Estimates, from a fitted model

For each compound: ML-estimated lattice thermal conductivity [W/(m K)]; ML-estimated formation enthalpy [eV/atom]; ML-estimated Debye temperature [kelvins]
Cu2SnBi2Se6 is 0.9, -0.36, 181
Nb0.86CoSb0.9Bi0.1 (F-43m) is 3.8, -0.33, 351
RuGe0.1Sb2Te0.9 (Im-3) is 1.4, -0.29, 239
Ge4Te2.8S0.2Se (R3m) is 1.1, -0.23, 213
Bi2SI is 0.74, -0.32, 130
BaNi2S3 is 2.3, -1.1, 284
Ca3GaP3 is 2.5, -1.1, 381
EuGaMn is 3.6, -0.37, 226
Cr4S3 is 6.2, -0.67, 396
Pr0.9Fe3.8Co0.2P12 is 9, -0.57, 655
ZnSi(NiP)2 is 7.0, -0.48, 410
YbSbRu is 3.6, -0.73, 229
AlGa3 is 3.1, -0.05, 295
K4BaSb2 is 0.55, -0.68, 169
EuMg1.88Cd0.12Bi2 is 2.9, -0.68, 192
Nb0.784Ta0.016CoSb is 4.0, -0.36, 374
InNiP (F-43m) is 4.9, -0.38, 308
Li3Eu4Ag4As5 is 1.3, -0.9, 232
Eu3TiSb5 is 1.3, -1.0, 200
LiMg4As3 is 4.0, -0.80, 383
GaInBi2 is 2.7, -0.04, 156
Eu0.96Fe3.92Ni0.08Sb11.94 is 1.6, -0.21, 282
GePTe3 (R-3) is 1.0, -0.05, 185
Ca0.9212Sr0.0588Fe4Sb12.08 is 1.6, -0.19, 293
RuPtSb6 is 2.2, -0.32, 237
Ca5Ga2Pb6 is 1.1, -0.52, 178
EuMnCdSb2 is 1.0, -0.61, 180